NbPd₃ on 6H-SiC (0001)
functional: ML-r2SCAN with HSE06 band edges
remark: this method failed a lab check
electron barrier: 1.41 eV

Ag [#194], dilute Ga solute
functional: ML-DFT-r2SCAN
heat of solution from its element: -0.06 eV

Ba₁₂Mn₃Bi₂Sb₁₃ [#193]
functional: ML-r2SCAN+rVV10
predicted band gap: 0.00 eV

Ag₄B₉Se₉ [#2]
functional: ML-DFT-r2SCAN
mean electron effective mass: 0.43 electron masses